Surrogate-model predictions

monoclinic HfO2 (space group P21/c), Li_i-Mn_i pair
functional: ML-estimated HSE06
binding energy (positive if they attract) (Li_i(+1) + Mn_i(0) → Li_i–Mn_i(+1)): 0.17 eV